Machine-learning estimates, not calculations

With surrogate r²SCAN+rVV10, we obtain for a film of P63/mmc Nb2AlC(0001) on R-3m PtTe(0001) an interfacial work of separation of 2.76 J/m^2.
Calculations on I4/mcm Nb5Ge3(110) on R-3m CuRhO2(10-14) with surrogate r²SCAN+rVV10 (remark: this method failed a lab check: work of separation) yield an interfacial work of separation of 4.34 J/m^2.
Calculations on a film of P63/mmc Tc(10-11) on Pnma YCuS2(100) with surrogate r²SCAN+rVV10 (remark: this method failed a lab check: work of separation) yield an interfacial work of separation of 2.07 J/m^2.
With surrogate r²SCAN+rVV10, we obtain for I4/mcm BaTe2(100) on R-3m Ba2PCl(10-14) an interfacial work of separation of 0.71 J/m^2.
Calculations on Pm-3m VRh3(100) on P6/mmm NbB2(0001) with surrogate r²SCAN+rVV10 yield an interfacial work of separation of 6 J/m^2.
With surrogate r²SCAN+rVV10, we obtain for P-6m2 TaN(11-20) on Pnma NiSi(001) an interfacial work of separation of 3.93 J/m^2.
With surrogate r²SCAN+rVV10, we obtain for Fm-3m PtIn2(111) on P-3m1 Li2CeN2(0001) (remark: this method failed a lab check: work of separation) an interfacial work of separation of 0.83 J/m^2.
Calculations on a film of Pm-3m NiAl(111) on I4/mmm WSi2(110) with surrogate r²SCAN+rVV10 yield an interfacial work of separation of 4.1 J/m^2.
With surrogate r²SCAN+rVV10, we obtain for a film of Pm-3m HfRu(100) on I4/mmm K2UO4(001) (remark: this method failed a lab check: work of separation) an interfacial work of separation of 1.51 J/m^2.
With surrogate r²SCAN+rVV10, we obtain for a film of P4/mmm BaNb7O9(001) on Fd-3m MgCu2(100) an interfacial work of separation of 1.77 J/m^2.
Calculations on a film of Pm-3m TbZn(100) on Fm-3m HfC(100) with surrogate r²SCAN+rVV10 yield an interfacial work of separation of 2.49 J/m^2.
With surrogate r²SCAN+rVV10, we obtain for a film of I4/mmm SrGa4(101) on P63/mmc Nb2AlC(0001) an interfacial work of separation of 3.53 J/m^2.
With surrogate r²SCAN+rVV10, we obtain for Fm-3m NdSe(100) on Pm-3m LuPd(111) an interfacial work of separation of 1.58 J/m^2.
With surrogate r²SCAN+rVV10, we obtain for a film of Pm-3n Mo3Ge(100) on P4/nmm LiOH(001) (remark: this method failed a lab check: work of separation) an interfacial work of separation of 0.95 J/m^2.
Calculations on a film of I4/mcm Cr5B3(112) on P63/mmc La(0001) with surrogate r²SCAN+rVV10 yield an interfacial work of separation of 3.43 J/m^2.
With surrogate r²SCAN+rVV10, we obtain for I-42d CdSnAs2(110) on P-4m2 CdZnTe2(112) [zincblende (110)] an interfacial work of separation of 1.04 J/m^2.
Calculations on a film of Pm-3m SrMg(110) on Pnma Cr3C2(001) with surrogate r²SCAN+rVV10 yield an interfacial work of separation of 2.13 J/m^2.
Calculations on P63mc CdBr2(0001) on I4/mmm BaO2(110) with surrogate r²SCAN+rVV10 yield an interfacial work of separation of 0.31 J/m^2.
Calculations on R3m BaTiO3(11-20) on P63/mmc YSF(10-10) with surrogate r²SCAN+rVV10 yield an interfacial work of separation of 1.23 J/m^2.
Calculations on a film of P4/mmm PdHg(111) on R-3m RbSmS2(10-11) with surrogate r²SCAN+rVV10 (remark: this method failed a lab check: work of separation) yield an interfacial work of separation of 0.84 J/m^2.
Calculations on a film of Fm-3m InTe(100) on Pm-3m MgPd(110) with surrogate r²SCAN+rVV10 yield an interfacial work of separation of 1.34 J/m^2.
Calculations on a film of I41/amd TiO2(112) on P4/nmm LaCuOS(001) with surrogate r²SCAN+rVV10 yield an interfacial work of separation of 0.8 J/m^2.
Calculations on Im-3m Li(111) on Fm-3m LiCl(100) with surrogate r²SCAN+rVV10 (remark: this method failed a lab check: work of separation) yield an interfacial work of separation of 0.32 J/m^2.
With surrogate r²SCAN+rVV10, we obtain for a film of Fm-3m CaO(100) on P42/mnm MgSb2O6(101) an interfacial work of separation of 1 J/m^2.
With surrogate r²SCAN+rVV10, we obtain for the C-terminated Ti3AlC(001)/Hf(0001) interface (remark: this method has passed no lab check, and failed one on pairs that react) an interfacial work of separation of 3.73 J/m^2.
Calculations on a film of P-3m1 MgBr2(0001) on Pnma MoO3(100) with surrogate r²SCAN+rVV10 yield an interfacial work of separation of 0.17 J/m^2.
With surrogate r²SCAN+rVV10, we obtain for a film of Fm-3m Co2FeAl(110) on Pnma SrNbO3(100) an interfacial work of separation of 2.79 J/m^2.
With surrogate r²SCAN+rVV10, we obtain for a film of Fm-3m BaO(100) on P-3m1 CaMg2Sb2(0001) an interfacial work of separation of 1.09 J/m^2.
Calculations on the Sc-terminated ScB2(11−21)/Zr(0001) interface with surrogate r²SCAN+rVV10 (remark: this method has passed no lab check, and failed one on pairs that react) yield an interfacial work of separation of 2.77 J/m^2.
Calculations on a film of P63/mmc Ru2B3(10-11) on F-43m InAs(100) with surrogate r²SCAN+rVV10 (remark: this method failed a lab check: work of separation) yield an interfacial work of separation of 2.35 J/m^2.
With surrogate r²SCAN+rVV10, we obtain for a film of P63/mcm Ti5Si3(10-11) on I41/amd TbPO4(100) (remark: this method failed a lab check: work of separation) an interfacial work of separation of 1.47 J/m^2.
Calculations on Cmcm TaB(010) on P63/mmc Zr2N2S(0001) with surrogate r²SCAN+rVV10 (remark: this method failed a lab check: work of separation) yield an interfacial work of separation of 4.21 J/m^2.